Machine-learning estimates, not calculations

formula	symmetry	system	method	result
β-Ga2O3	-	I on O's site next to Mo on Ga's site	ML-HSE06	binding energy (Fermi level at mid-gap) -0.34 eV
3C-SiC	-	substitutional Y on the C site and W on the C sublattice on neighbouring sites	surrogate HSE06	fixed-charge binding energy (q = +2) 0.69 eV
polar orthorhombic HfO2	-	nearest-neighbor pair of a F_i interstitial and Sr replacing a Hf atom	ML-estimated HSE06	neutral complex dissociation energy 1.5 eV
wurtzite GaN	P63mc	single Cl atom replacing N paired with Y on the Ga sublattice at nearest-neighbour distance	estimated HSE06	binding energy evaluated at mid-gap 0.13 eV
θ-Al2O3	-	Ge on Al's site next to interstitial Mn	ML-HSE06	binding energy, neutral complex from neutral partners 1.1 eV
h-BN	P63/mmc	complex of F replacing a N atom and a C_i interstitial	ML-predicted HSE06	binding energy (positive if they attract) (F_N(0) + C_i(-1) → F_N–C_i(-1)) 4.73 eV